ML estimates for possibly hypothetical materials:

Formula & Space group & System & Method & Remark & Result \\
\hline
ScGa16N17 & Cmc21 & - & ML-HSE & - & predicted E$_{g}$ 3.3 eV \\
Al0.3125Ga0.6875As0.9375P0.0625/AlAs0.875P0.125 on GaAs(001) & - & - & ML-HSE06+SOC & this method failed a lab check & CBO (AlAs$_{0.875}$P$_{0.125}$ − Al$_{0.3125}$Ga$_{0.6875}$As$_{0.9375}$P$_{0.0625}$) -0.2 eV \\
VSc$_{3}$Ca$_{2}$ & R$\bar{3}$m & (0001) surface plane & an ML model of the study of adsorption in HSE06 (starting from r2SCAN's structures) & - & hydrogen adsorption energy calculated with the HSE06 hybrid functional -0.9 eV \\
amorphous Ti60Mg15W13Al12 oxide & - & - & ML-r2SCAN+rVV10 & a learned potential made the glass & ΔE$_{f}$ -3.1 eV atom⁻¹ \\
TaN(110)/ML ZrNCl junction & - & - & ML-r2SCAN+rVV10 & - & unrelaxed W$_{sep}$ 1.6 J/m2 \\
BAsO$_{4}$ & C222$_{1}$ & - & ML-r²SCAN & - & shear elastic modulus 55 GPa \\
fcc Al & - & Ni at infinite dilution & ML-r²SCAN & - & solution energy E$_{sol}$ (elemental solute reference) -0.9 eV \\
ZrCdAg4GeSeS6 & Pmn21 & - & ML-r2SCAN+rVV10 & - & B$_{0}$ 57 GPa \\
Ga$_{3}$InP$_{4}$ & P$\bar{4}$3m & C at the P position & ML-r2SCAN with HSE06 band edges & further charges may be stable & charge-state transition level (0/−1) referenced to the VBM 0.0 eV \\
amorphous Al$_{18.7}$Si$_{16}$Mg$_{2.6}$O$_{62.7}$ & - & - & ML-r2SCAN+rVV10 & a learned potential made the glass & Young's modulus (Y) 100 GPa \\
Ag & Fm-3m & dilute Se solute & ML-r²SCAN & - & solution energy E$_{sol}$ (elemental solute reference) 0.1 eV \\
BP(110)/Zr$_{3}$Si$_{2}$ interface & - & - & ML-r2SCAN with HSE06 band edges & this method failed a lab check & electron barrier height 1.3 eV \\
1:2 ordered perovskite Nb$_{2}$MgBa$_{3}$O$_{9}$ & - & Ge at the O position & ML-r2SCAN with HSE06 band edges & further charges may be stable & charge-state transition level (0/−1) referenced to the VBM 3.1 eV \\
NbAgF$_{6}$ & Fm$\bar{3}$m & - & ML-r²SCAN & - & B$_{0}$ 31 GPa \\
InRhMn$_{4}$ & P4/mcc & - & ML-r²SCAN & - & plasma energy ħω_p 2.6 eV \\
Pd$_{7}$ZnNbTi$_{7}$ & Cmme & (111) surface plane & ML-r²SCAN & - & work function φ 3.9 eV \\
film of Ti$_{3}$Ge(100) on HoMg(110) & - & - & ML-r2SCAN+rVV10 & this method failed a lab check & work of interfacial separation 2.6 J/m2 \\
orthorhombic perovskite HfSrO$_{3}$ & Pnma & Ce at the Sr position & ML-HSE & further charges may be stable & charge-state transition level (+1/0) referenced to the VBM 5.5 eV \\
K$_{3}$SiSe$_{3}$ & C2/m & - & ML-r2SCAN+rVV10 & - & m$_{e}$* 0.6 m_0 \\
ThOSe & P4/nmm & - & ML-r2SCAN+rVV10 & - & predicted E$_{g}$ 1.1 eV \\
TiSi$_{3}$/HfO$_{2}$ interface, with 2 interfacial O atoms per nm² & - & - & ML-r²SCAN & a learned potential made the glass & rigid work of separation 2.8 J/m2 \\
Al$_{3}$Co$_{2}$Ti$_{3}$ & P$\bar{6}$2m & - & ML-r²SCAN & - & B$_{0}$ 139 GPa \\
amorphous gallium-selenium-sulfur (75 at.% Ga, 23 at.% Se and 2 at.% S) & - & - & ML-r2SCAN+rVV10 & a learned potential made the glass & material density 5.2 g/cm^3 \\
film of Sr$_{4}$P$_{2}$O(001) on ScAlN$_{2}$(010) [wurtzite (10-10)], fit 2 & - & - & ML-r2SCAN+rVV10 & this method failed a lab check & work of interfacial separation 1.3 J/m2 \\